Output of a DFT surrogate for possibly hypothetical materials:

Calculations on 1L-antimonene in contact with Ni(100) with ML-r²SCAN+rVV10 yield a work per unit area to rigidly separate the interface of 1.97 J/m².
With ML-HSE, we obtain for tetragonal Ge$_2$OSe$_6$Sr$_2$Zn(100) surface (P$\bar{4}$2$_1$m) (from the bulk band edges) an ionization energy of 6.62 eV.